Values estimated by a neural network for materials that may not exist

[ML-r²SCAN] Na2ZnLa2O5 (P-1): high-frequency dielectric constant = 3.7
[ML-r²SCAN] Zn2CoO3 (zinc cobalt oxide) (Imm2), (100) slab: E_vac − E_VBM = 5.1 eV
[ML-r2SCAN+U] NaMnAsO4 (Pnma): hole effective mass = 8 mₑ
[ML-RPBE] CoRh2Zn (Fm-3m), (111) surface: adsorption energy of atomic sulfur at the GGA-RPBE level = -1.7 eV
[ML-r²SCAN] AgGa4S7 (Pmn21): K0 = 25 GPa
[ML-r2SCAN+rVV10] SrSc2TiS6 (strontium scandium titanium sulfide) (Cmcm) (remark: without LO-TO splitting): highest phonon wavenumber at q = 0 (without LO–TO splitting) = 392 cm⁻¹
[ML-r2SCAN+rVV10] orthorhombic SrCO3 (001) on top of sillenite-type Bi12GeO20 (110) (remark: this method failed a lab check): work of interfacial separation = 0.7 J/m^2
[ML-r2SCAN, from the Fermi surface] ScGe (scandium germanide) (Cmcm): mean intraband plasma frequency = 3.9 eV
[ML-r2SCAN+rVV10] a-Te0.5Hf0.5Ox (remark: a learned potential made the glass): elastic modulus = 72 GPa
[ML-r2SCAN+rVV10] ScNbF7 (scandium niobium fluoride) (Fmmm): average electron effective mass = 5 mₑ
[ML-PBEsol+SOC] K2Mg5In3 intermetallic (I4/mmm): bulk resistivity at room temperature = 35 μΩ-cm
[ML-HSE06] Hf5BSb3 (P63/mcm): predicted band gap = 0.0 eV
[ML-HSE06+SOC] interface of Ga0.1875In0.8125As with In0.25Al0.6875Ga0.0625As, strained to InP (001) (remark: this method failed a lab check): valence band lineup (first layer measured from the second layer) = 0.4 eV
[ML-HSE06] amorphous Ge27Si3Sb33Se37 (remark: a learned potential made the glass): predicted band gap Eg excluding band-tail states = 1.5 eV
[ML-r2SCAN+rVV10 with HSE06 band edges] film of tetragonal Ba2OTe (001) on monoclinic Y2SiO5 (10-1): valence band lineup (film measured from the substrate) = 2.9 eV
[ML-r²SCAN] a-Se0.5Ga0.25S0.17Ta0.08 (remark: a learned potential made the glass): static k value = 12
[ML-r2SCAN with HSE06 band edges] Er5Si3 on ZnO(0001) (remark: this method failed a lab check; 4f levels left out): Schottky barrier height for electrons = -0.4 eV
[ML-r²SCAN] CaY3Ge8 (calcium yttrium germanide) (R3m): intraband plasma frequency = 3.6 eV
[ML-HSE06+SOC] Zn0.1875Cd0.8125Se/CdS0.75Se0.25 on InP(001) (remark: this method failed a lab check): valence band lineup (first layer measured from the second layer) = 0.4 eV
[ML-r²SCAN] Hf7C5Bi4 (P-3m1), (11-20) slab: surface energy = 1.4 J/m^2
[an ML model of the study of adsorption in HSE06 (starting from r2SCAN's structures)] C3Sb5As (C2/m), (010) slab: energy of adsorption of CO from the Heyd–Scuseria–Ernzerhof (HSE06) functional = -0.3 eV
[ML-r2SCAN+rVV10] C10H6Cl2N2O2 (Cmc21): K0 = 15 GPa
[ML-r²SCAN] V2Ga2AsRh5 (Pbam): predicted band gap = 0.0 eV
[ML-r²SCAN] Ca5GeP2 (Pbcm), (120) surface: E_vac − E_VBM = 2.6 eV
[ML-r²SCAN] Bi3LaO6 (bismuth lanthanum oxide) (Cmc21) (remark: without LO-TO splitting): highest phonon wavenumber at q = 0 (without LO–TO splitting) = 584 cm⁻¹
[ML-r2SCAN+rVV10] P4/nmm LiOH(001) on Fm-3m TiC(100) (remark: this method failed a lab check): work of interfacial separation = 0.5 J/m^2
[ML-r2SCAN+D3] a-As0.45Se0.45Si0.1 (remark: a learned potential made the glass): ΔEf = -0.1 eV atom⁻¹
[ML-r2SCAN+rVV10] ML SnSe contacted by Pb (110): work per unit area to rigidly separate the interface = 0.5 J/m^2
[ML-HSE06] Tm3Ta4Be4AlO20 (Fd-3m): high-frequency dielectric constant = 4.0
[ML-r2SCAN+rVV10] CaWO4 (112) covered by Ru (0001) (remark: this method failed a lab check): work of separation (WoS) = 1.0 J/m^2
[ML-r²SCAN] SrSi2B2O8 (P-1): average electron effective mass = 0.5 mₑ
[ML-HSE06+SOC] interface of InN with Ga0.9375Al0.0625N, strained to ZnO (10−10) (remark: this method failed a lab check): conduction band lineup (second layer measured from the first layer) = 1.2 eV